Surrogate-model predictions

SiO2 (P3221), Cd migration by the interstitial mechanism, α-quartz, charge 0 by estimated r2SCAN => migration barrier 0.14 eV
wurtzite GaN, single Mn interstitial next to an interstitial O atom by surrogate HSE06 => complex binding energy for total charge +3 0.89 eV